Estimated by a model fitted to DFT

Im-3m Mo (111)/R-3m Sb (0001) by ML-r²SCAN+rVV10 → work of separation 2.8 J m-2
I4/mmm Sr₂ZnN₂ (001)/P4/nmm NdSF (001) by ML-r²SCAN+rVV10 → work of separation 1 J m-2
R-3m Ti₅Al₂C₃ (0001)/Pmmn Cu₃Sn (021) by ML-r²SCAN+rVV10 → work of separation 3.5 J m-2
Fm-3m Ir (110)/Im-3m Fe (110) by ML-r²SCAN+rVV10 → work of separation 5.1 J m-2
I-42d ZnSnAs₂ (110)/P6₃/mmc InSe (0001) by ML-r²SCAN+rVV10 → work of separation 0.2 J m-2
C2/m TaAs₂ (10-1)/Fd-3m YNi₂ (100) by ML-r²SCAN+rVV10 → work of separation 2.9 J m-2
Fm-3m Be₂C (111)/Fm-3m Li₂Te (111) by ML-r²SCAN+rVV10 → work of separation 0.3 J m-2
Fm-3m Ir (100)/Pm-3m Rb₃AuO (100) by ML-r²SCAN+rVV10 (remark: this method failed a lab check: work of separation) → work of separation 1.4 J m-2